Formula, Symmetry, System, Theory, Remark, Result
Ca2CoO11SiV5, C2/c, at T = 300 K, ML-r²SCAN+U, -, isotopically pure lattice thermal conductivity 5.3 W m-1 K-1
LaSb2, Pnnm, -, ML-r²SCAN, -, ΔEf -0.99 eV per atom
"SrxCa1−xSnO3 (x = 0.5)/Ca0.5Pb0.5Hf0.5Ti0.5O3, strained to Sr0.5Ca0.5TiO3 (001)", -, -, an ML model of a dielectric-dependent hybrid + spin-orbit coupling, this method failed a lab check, conduction-band edge of the second layer above that of the first layer 0.16 eV
Mn4W5 (110), I4/mmm, -, an ML model of the study of adsorption in HSE06+D4 (starting from r²SCAN+rVV10's structures), -, HSE06-D4 adsorption energy of CO -2.46 eV
S4SiSn2Zn, P-1, "Sn hopping between interstitial positions, ion charge: 1, path: the easiest", ML-r²SCAN on a learned potential's paths, -, activation barrier for hopping 0.40 eV
AgNi9Ta2, P4/mmm, -, ML-r²SCAN, -, predicted band gap 0.00 eV
Co3Fe4Si (010), Pmm2, -, ML-RPBE, -, ΔE_OH* (RPBE) -0.41 eV
Sr3Ir/HfSiO4 interface, -, -, ML-r²SCAN, a learned potential made the glass, unrelaxed Wad 2.27 J/m^2
CoFe3S6, P-31m, -, ML-r²SCAN, -, ΔEf -0.43 eV per atom
amorphous Si0.68Te0.32O0.82N0.79, -, -, ML-r²SCAN+rVV10, a learned potential made the glass, Young's modulus 106 GPa
Ima2 Ba2In2O5(100) with an I4/mmm TiAl3(112) overlayer, -, -, ML-r²SCAN+rVV10 with HSE06 band edges, this method failed a lab check, ΦBn 0.28 eV
Al5IrNaRh, Imm2, -, ML-r²SCAN, -, compression modulus 76 GPa
film of PdSi on O-terminated diamond(100), -, -, ML-r²SCAN, -, interface energy -1.92 J/m^2
As4Be3S16Zn3, P21/c, at T = 300 K, ML-r²SCAN, -, isotopically pure lattice thermal conductivity 2.36 W m-1 K-1
I4/mmm CsAuCl3(001) with a Pm-3m YbIn(110) overlayer, -, -, ML-r²SCAN+rVV10 with HSE06 band edges, this method failed a lab check, ΦBn -0.03 eV
amorphous Fe58Mg31Hf11, -, -, ML-r²SCAN, a learned potential made the glass, mass density (ρ) 6.31 g/cc